Estimates from a network trained on simulations:

ML-r2SCAN+rVV10 run on glassy Sb61S25Ge14 (remark: a learned potential made the glass) finished: mean coordination = 3.0
ML-r2SCAN+rVV10 run on glassy Al77N23 (2.488 g/cc) (remark: a learned potential made the glass; the potential biases the coordination) finished: mean coordination = 4.9
ML-r2SCAN+rVV10 run on glassy Nb61N39 (2.986 g/cc) (remark: a learned potential made the glass; the potential biases the coordination) finished: mean coordination = 6.3
ML-r2SCAN+rVV10 run on glassy Se87Nb7Sb6 (remark: a learned potential made the glass) finished: mean coordination = 2.3
ML-r2SCAN+rVV10 run on glassy Se39Si29Ge20Sb12 (remark: a learned potential made the glass) finished: mean coordination = 3.1
ML-r2SCAN+rVV10 run on amorphous In12Ge6Se82 (remark: a learned potential made the glass) finished: mean coordination = 2.6
ML-r2SCAN meta-GGA run on glassy Co52B38Si10 (remark: a learned potential made the glass) finished: mean coordination = 11.2
ML-r2SCAN+rVV10 run on glassy Te53Sn47 (remark: a learned potential made the glass) finished: mean coordination = 3.1